Estimates for ideal, clean interfaces

* BaZnF4(110) on a LaTaO4(001) substrate: ML-r²SCAN+rVV10 work of separation 1.79 J/m²
* P63mc AlN(0001)B on Pnnm FeAs2(001): ML-r²SCAN+rVV10 work of separation 2.57 J/m²
* P-3m1 HfTe2(0001) on P213 CoSi(111): ML-r²SCAN+rVV10 work of separation 1.23 J/m²
* ZnAl2S4(110) on an AlF3(11-20) substrate: ML-r²SCAN+rVV10 work of separation 0.91 J/m²